Crystal & Symmetry & Case & Theory & Surface energy σ [J/m2] \\
\hline
Al₂Ti₂SnC₂O₁₃(0001) slab & P312, No. 149 & - & ML-r²SCAN & 0.8 \\
Zr₂NbZn(101) slab & P4/mmm, No. 123 & - & ML-r²SCAN & 1.9 \\
Sr₄As₂Se(111) slab & Fd3̄m, No. 227 & - & ML-r2SCAN+rVV10 & 0.6 \\
Sc₃OS(023) slab & Cmcm, No. 63 & - & ML-r²SCAN & 1.2 \\
Ca₄ScFe₃O₁₀(100) slab & P2₁/c, No. 14 & - & ML-r²SCAN & 1.2 \\
Ba3MoN4 & Pbca & (100) surface & ML-r²SCAN & 0.6 \\
SnSeS(11̄0) slab & P1, No. 1 & - & ML-rev-vdW-DF2 & 0.3 \\
MnS3O8 & R-3m & (0001) surface & ML-r²SCAN & 0.1 \\
Be4TeSe3 & P3m1 & (01-12) surface & ML-r2SCAN+rVV10 & 0.6 \\
ScZrGe₄(010) slab & Pmmn, No. 59 & - & ML-r2SCAN+rVV10 & 1.5 \\
TiNbIn(131) slab & C2/m, No. 12 & - & ML-r²SCAN & 1.6 \\
K₂TiTeO₆(0001) slab & R3, No. 146 & - & ML-r²SCAN & 0.3 \\
VW3 & Immm & (112) surface & ML-r2SCAN+rVV10 & 3.7 \\
CrRu2O6 & P42/mnm & (001) surface & ML-r²SCAN & 1.8 \\
AcLa₆Bi₂C₁₁(111) slab & Pm3̄m, No. 221 & - & ML-r²SCAN & 0.7 \\
ScYb(100) slab & Pm3̄m, No. 221 & - & ML-r²SCAN & 1.0 \\
NiIrSn₄(112) slab & P4/mmm, No. 123 & - & ML-r²SCAN & 0.8 \\
Ba₂Sr₃IrRu₄(021) slab & Cmcm, No. 63 & - & ML-r²SCAN & 0.5 \\
SrInTe₅IrO₃(001) slab & P1̄, No. 2 & - & ML-r²SCAN & 0.2 \\
Ca4AlAsS4 & I4/mmm & (110) surface & ML-r²SCAN & 0.5 \\
ZnGa₄O₇(101) slab & C2/c, No. 15 & - & ML-r²SCAN & 1.1 \\
BeB9O13(OH)3 & P1 & (011) surface & ML-r²SCAN & 0.6 \\
Ge₂Os(112) slab & P4̄m2, No. 115 & - & ML-r²SCAN & 1.4 \\
Fr₂₄SeS₇Cl₈(011̄2) slab & R3, No. 146 & - & ML-r²SCAN & 0.2 \\